# Neural-network predictions (not simulated directly)

When Ni(001) on LiCl(001) (rock salt type) is calculated with ML-r2SCAN+rVV10 with HSE06 band edges, the barrier height ΦBn is 3.56 eV.

We ran ML-r2SCAN+rVV10 with HSE06 band edges on Os(0001) on GeO2(100) (rutile structure) and found that its barrier height ΦBn is 0.76 eV.

We ran ML-r2SCAN+rVV10 with HSE06 band edges on Cu(001) on CaWO₄(112) (scheelite type) and found that its barrier height ΦBn is 1.21 eV.

We ran ML-r2SCAN+rVV10 with HSE06 band edges on Mo(110) on MgWO₄(010) (wolframite type) and found that its barrier height ΦBn is 0.50 eV.

We ran ML-r2SCAN+rVV10 with HSE06 band edges on Fe(110) on ZrSiO₄(100) (zircon type) and found that its barrier height ΦBn is 1.98 eV.

When Rh(111) on LaGaO3(100) (orthorhombic perovskite structure) is calculated with ML-r2SCAN+rVV10 with HSE06 band edges, the barrier height ΦBn is 2.41 eV.

We ran ML-r2SCAN+rVV10 with HSE06 band edges on Hf(0001) on Al₂SiO₅(101) (andalusite type) and found that its barrier height ΦBn is 2.21 eV.

When Mo(110) on LiTaO3(10−10) (lithium niobate structure) is calculated with ML-r2SCAN+rVV10 with HSE06 band edges, the barrier height ΦBn is 0.98 eV.